Surrogate-model predictions (not simulated directly):

an ML model of a dielectric-dependent hybrid + spin-orbit coupling run on La0.5Bi0.5Ga0.5Sc0.5O3/LaScO3 on PbZrO3(001) (remark: this method failed a lab check) finished: electron barrier from the first layer into the second = 1.66 eV
ML-DFT-HSE06 run on Ca3ZnBi3PH4 [No. 2] finished: predicted band gap = 0.47 eV
ML-DFT-r2SCAN run on Pd (palladium), dilute-limit Ca incorporation finished: heat of solution from its element = -1.88 eV
ML-r2SCAN+U run on VF3 (vanadium(III) fluoride) [No. 148], temp. 300 K finished: isotopically pure lattice thermal conductivity = 8.7 W/(m K)
ML-DFT-r2SCAN run on Co9Ni2Ir8Pt4 intermetallic [No. 12] finished: shear modulus = 126 GPa
ML-r2SCAN+rVV10 with HSE06 band edges run on LaRh(010)/Ca3V2O8(100) interface (remark: this method failed a lab check) finished: electron barrier = 0.48 eV
an ML model of a dielectric-dependent hybrid + spin-orbit coupling run on PbHfO3/SrHfO3 on KTaO3(001) (remark: this method failed a lab check) finished: electron barrier from the first layer into the second = 2.17 eV
ML-r2SCAN with HSE06's shift run on zirconium-tellurium-selenium glass (5 at.% Zr, 35 at.% Te and 60 at.% Se) (remark: a learned potential made the glass; this method failed a lab check) finished: predicted Tauc gap = 0.83 eV
ML-r2SCAN with HSE06 band edges run on lutetium zirconium oxide (Lu4Zr3O12) [No. 1], missing Lu atom, defect formation energy minimized over growth conditions (remark: further charges may be stable) finished: formation energy with Fermi level in mid gap = 0.91 eV
ML-r2SCAN+rVV10 run on Ti20.9Hf6.2Zr4.5Sr2.7O65.8 glass (remark: a learned potential made the glass) finished: density = 5.25 g/cm³
ML-r2SCAN+rVV10 run on Sc12Bi3Sb6Te9Se8 [P1] finished: bulk modulus = 51.4 GPa
ML-DFT-r2SCAN run on palladium tin antimonide (Pd4SnSb) [No. 12] finished: formation energy = -0.44 eV per atom
ML-r2SCAN+rVV10 run on strontium tin selenide (SrSnSe3) [No. 194], (10-10) facet finished: work function = 4.84 eV
ML-r2SCAN with HSE06 band edges run on PtTe2 on ZnO(000-1) (remark: this method failed a lab check) finished: electron barrier = 1.54 eV
ML-HSE06 + spin-orbit coupling run on GaAs0.5625Sb0.4375/Al0.3125Ga0.6875As0.8125P0.1875 on GaAs(001) (remark: this method failed a lab check) finished: electron barrier from the first layer into the second = 0.15 eV
ML-r2SCAN+rVV10 run on Ti18.9La13.5Si3.2O64.4 glass (remark: a learned potential made the glass) finished: Young's modulus = 96 GPa
ML-DFT-HSE06 run on aluminum fluoride (Al2F7) [No. 15] finished: electronic permittivity = 1.91
ML-DFT-PBEsol run on Sm18Si4As17 [No. 164] finished: bulk modulus = 80 GPa
ML-r2SCAN, quasi-harmonic to first order run on Al16SiSb15 [No. 217] finished: mean linear thermal expansion at 300 K by r2SCAN = 4.8 10⁻⁶/K
ML-r2SCAN+rVV10 run on Nd3Au3Sb4 [I-43d] (remark: without LO-TO splitting) finished: highest zone-center phonon = 163 cm⁻¹
ML-DFT-r2SCAN run on Zr2NTe [No. 194], neutral missing N atom, N-rich finished: formation energy = 3.60 eV
ML-DFT-r2SCAN run on Rb2NbTlTeS2 [No. 194] finished: predicted band gap = 0.43 eV
ML-DFT-r2SCAN run on calcium zinc chloride (CaZnCl4) [No. 186] finished: formation energy = -2.05 eV per atom
ML-DFT-r2SCAN run on Y2SiO5 (yttrium orthosilicate) [No. 62] (remark: without LO-TO splitting) finished: highest zone-center phonon = 979 cm⁻¹
ML-r2SCAN+rVV10 run on amorphous Zn48In37Sn15 oxide (remark: a learned potential made the glass) finished: density = 6.36 g/cm³
ML-DFT-r2SCAN run on Ag6ZnSc intermetallic [No. 107] finished: phonon-limited resistivity at 300 K = 12.3 μΩ cm
an ML model of a learned potential run on gallium-arsenic-antimony-sulfur glass (14 at.% Ga, 37 at.% As, 8 at.% Sb and 41 at.% S) finished: density = 3.92 g/cm³
ML-DFT-HSE06 run on HgTi(AsO4)2 [No. 12] finished: electronic permittivity = 3.58
ML-DFT-r2SCAN run on silver lanthanum copper chloride (AgLa2CuCl8) [No. 13], (010) facet finished: surface energy = 0.19 J/m²
ML-r2SCAN+rVV10 run on thallium yttrium thorium telluride (TlYThTe4) [No. 10], (211) facet finished: ionization energy = 5.16 eV
ML-r2SCAN+D3 run on gallium-germanium-tellurium glass (4 at.% Ga, 7 at.% Ge and 89 at.% Te) (remark: a learned potential made the glass) finished: formation energy = 0.07 eV/atom
ML-DFT-r2SCAN run on Cu3Se2/β-Ga2O3(010) finished: interface energy = 1.49 J/m²